# Predictions of a model fitted to DFT for real and hypothetical materials

When the Al$_{0.8125}$Ga$_{0.1875}$N–In$_{0.0625}$Al$_{0.8125}$Ga$_{0.125}$N heterointerface on a (10−10) ZnO substrate is calculated with ML-HSE06+SOC (remark: this method failed a lab check), the valence band offset ΔE$_v$ (positive if lower in the second layer) is -0.01 eV. When the Hg$_{0.1875}$Cd$_{0.8125}$S–In$_{0.25}$Ga$_{0.75}$As heterointerface on a (001) GaAs$_{0.0625}$Sb$_{0.9375}$ substrate is calculated with ML-HSE06+SOC (remark: this method failed a lab check), the valence band offset ΔE$_v$ (positive if lower in the second layer) is -1.20 eV. We ran ML-HSE06+SOC on the Al$_{0.125}$Ga$_{0.875}$As$_{0.375}$Sb$_{0.625}$–In$_{0.125}$Al$_{0.4375}$Ga$_{0.4375}$As heterointerface on a (001) InP substrate (remark: this method failed a lab check) and found that its valence band offset ΔE$_v$ (positive if lower in the second layer) is 0.58 eV. When the In$_{0.1875}$Al$_{0.8125}$As–Al$_{0.6875}$Ga$_{0.3125}$As heterointerface on a (110) Ge substrate is calculated with ML-HSE06+SOC (remark: this method failed a lab check), the valence band offset ΔE$_v$ (positive if lower in the second layer) is 0.03 eV. We ran ML-HSE06+SOC on the AlAs$_{0.375}$P$_{0.625}$–Al$_{0.3125}$Ga$_{0.6875}$P heterointerface on a (001) GaP substrate (remark: this method failed a lab check) and found that its valence band offset ΔE$_v$ (positive if lower in the second layer) is -0.08 eV. We ran ML-HSE06+SOC on In0.5Al0.5As/In0.625Al0.0625Ga0.3125As on InAs(001) (remark: this method failed a lab check) and found that its valence band offset ΔE$_v$ (positive if lower in the second layer) is -0.20 eV. When the Hg$_{0.1875}$Zn$_{0.8125}$Se–Al$_{0.4375}$Ga$_{0.5625}$As$_{0.4375}$Sb$_{0.5625}$ heterointerface on a (001) In$_{0.25}$Al$_{0.75}$As$_{0.75}$Sb$_{0.25}$ substrate is calculated with ML-HSE06+SOC (remark: this method failed a lab check), the valence band offset ΔE$_v$ (positive if lower in the second layer) is -0.89 eV. We ran ML-HSE06+SOC on the MgS$_{0.5625}$Te$_{0.4375}$–Zn$_{0.375}$Mg$_{0.625}$Se$_{0.375}$Te$_{0.625}$ heterointerface on a (001) ZnTe substrate (remark: this method failed a lab check) and found that its valence band offset ΔE$_v$ (positive if lower in the second layer) is -0.36 eV.